Values estimated by a neural network for materials that may not exist:

According to ML-r2SCAN, Hf₁₂O₂₃ [P1] has an elastic shear modulus of 96 GPa.
At the ML-r²SCAN+U level, FeNi2MoAsO9 [P1] shows a formation enthalpy of -1.56 eV per atom.
At the ML-r²SCAN+rVV10 level, the Au(110)/1L-SnO contact shows an unrelaxed separation energy per unit area of 1.25 J/m^2.
According to ML-HSE06+SOC, the Ge/Al₀.₅₆₂₅Ga₀.₄₃₇₅As₀.₈₇₅Sb₀.₁₂₅ interface, strained to AlP₀.₆₂₅Sb₀.₃₇₅ (110) (remark: this method failed a lab check) has an E_c(Al₀.₅₆₂₅Ga₀.₄₃₇₅As₀.₈₇₅Sb₀.₁₂₅) - E_c(Ge) of 0.46 eV.
According to ML-HSE06, Si₂SnTeSe₈ [P2₁/c] has an electronic part of the relative permittivity (ε_el) of 7.17.
At the ML-r²SCAN+rVV10 level, K₆MnZrTiO₄F₈ [C2/m] shows a hole effective mass of 16.8 m_e.
According to ML-r²SCAN+rVV10 with HSE06 band edges, the Cr₂AlC(0001)/BP(110) contact (remark: this method failed a lab check) has an electron injection barrier of 1.16 eV.
At the ML-r2SCAN level, MnNi₅Zn₂ [R-3m] shows a plasma frequency of 4.94 eV.
At the ML-r2SCAN level, YHfSbO6 [P312] shows a Tr(κ_L)/3 of the isotopically pure material at 300 K (BTE, r2SCAN functional) of 9.8 W m-1 K-1.
At the ML-r²SCAN+rVV10 level, RbTlCuCl₆ [P6₃/mmc] shows a hole effective mass of 11.7 m_e.
At the ML-r2SCAN level, Zr₂Ni₉Ge [P4/mmm] shows a plasma frequency of 2.03 eV.
According to ML-r2SCAN, NbAsN [Pma2] has an estimated band gap of 0.00 eV.
According to ML-r2SCAN, a neutral gallium vacancy defect in Ni₂VGa [P4/mmm] (Ga-rich limit) has a ΔE_f of 2.09 eV.
At the ML-HSE06 level, a sulfur-on-tellurium substitution in Zn₂TeSe [I-42d] (remark: further charges may be stable) shows an E(1-/0) - E_VBM of 2.40 eV.
According to ML-r²SCAN and r²SCAN+rVV10, Ag2BeSiTe3Se [Cm] has an electronic part of the relative permittivity (ε_el) of 8.7.
At the ML-r²SCAN with hybrid band edges level, the a-Hf₀.₇Y₀.₃O₁.₈₅/InGaAs₂ insulator-semiconductor interface (remark: a learned potential made the glass; this method failed a lab check) shows an E_c(Hf₀.₇Y₀.₃O₁.₈₅) - E_c(InGaAs₂) of 2.86 eV.